Task: estimate the ML-r²SCAN result for amorphous Zn₀.₄₃Ga₀.₃₄In₀.₁₉Sn₀.₀₄O₁.₃ (remark: a learned potential made the glass).
Answer: low-frequency dielectric constant 13.3

Task: estimate the ML-r2SCAN+rVV10 with HSE06 band edges result for magnesium replacing indium (MgIn) in K₂In₂TeS₃ (C2, #5) (in the growth limit that most favours this defect) (remark: further charges may be stable).
Answer: formation energy with the Fermi level at midgap 0.70 eV

Q: What does ML-HSE06 give for InSe₂O₅F (C222₁, #20)?
A: The electronic contribution to the dielectric constant is 3.12.

Task: estimate the ML-r2SCAN+rVV10 result for C2/m SrBi2O4(100) on Pnma Ni2Si(100) (remark: this method failed a lab check).
Answer: ideal work of separation (W_sep) 1.26 J/m^2

Task: estimate the ML-r²SCAN result for KAlGe₂O₆ (C2/c, #15).
Answer: G 53 GPa

Q: What does ML-r²SCAN give for the Hg impurity in Rh at T = 500 K?
A: The grain boundary segregation free energy is -0.73 eV.

Q: What does ML-r²SCAN give for RbNaGeTe₃O₁₂ (Cm, #8)?
A: The estimated E_gap is 1.49 eV.

Task: estimate the ML-r²SCAN result for Ca5Ti2N6 (P-1).
Answer: high-frequency dielectric constant ε_∞ (r2SCAN) 5.65